Neural-network predictions for known or invented materials (not simulated directly).

Crystal  Space group  Case  Functional  Result
monoclinic LuCoGe(101) slab  Pc, monoclinic  -  ML-RPBE  adsorption energy of atomic hydrogen at the GGA-RPBE level -0.90 eV
tetragonal Be3Sn2BRu10(001) slab  I4/mcm, tetragonal  -  ML-BEEF-vdW, on RPBE's structures  ΔE_CO* (BEEF-vdW) -1.63 eV
tetragonal FeCo4Mo5(110) slab  P4/mmm, tetragonal  -  an ML model of the study of adsorption in HSE06 (starting from r2SCAN's structures)  HSE06 adsorption energy of H -0.91 eV
monoclinic BaSr3Ir(001) slab  P2_1, monoclinic  -  ML-RPBE  adsorption energy of atomic hydrogen at the GGA-RPBE level -0.53 eV
cubic Rh2Pd6ZnIn7(100) slab  Fd-3m, cubic  -  ML-RPBE  adsorption energy of atomic hydrogen at the GGA-RPBE level -0.14 eV
trigonal Ti2CrNi9(0001) slab  P-3, trigonal  -  ML-RPBE  adsorption energy of atomic hydrogen at the GGA-RPBE level -0.62 eV
GaTi3N2  P63/mmc  (21-30) surface  ML-RPBE  adsorption energy of atomic carbon at the GGA-RPBE level 2.03 eV
orthorhombic Ti4Al9Cu8(112) slab  Immm, orthorhombic  -  ML-r²SCAN  CO adsorption energy using the regularized-restored SCAN (r²SCAN) functional -2.05 eV
rhombohedral Zr3Ge2C2(01-12) slab  R-3m, rhombohedral  -  ML-RPBE  adsorption energy of atomic hydrogen at the GGA-RPBE level -0.31 eV
Ca6Ni2Sn  Immm  (123) surface  an ML model of the study of adsorption in HSE06+D4 (starting from r2SCAN's structures)  E_ads(H) from HSE06+D4 -0.92 eV
rhombohedral MgIn6Ga8(01-12) slab  R-3, rhombohedral  -  ML-RPBE  adsorption energy of atomic chlorine at the GGA-RPBE level -0.94 eV
trigonal HfNb3N2(0001) slab  P-3m1, trigonal  -  ML-RPBE  adsorption energy of atomic hydrogen at the GGA-RPBE level -1.04 eV